Rough figures, taken from calculations and perturbed at random

formula, symmetry, system, method, E_bind (positive means attraction) for (La_{Hf}-v_{O})^{0} formed from La_{Hf}^{-} + v_{O}^{+} [eV]
HfZrO4, Pc, "La on Hf's site next to a vacancy of O, an ordered alloy", approximate HSE06, 0.69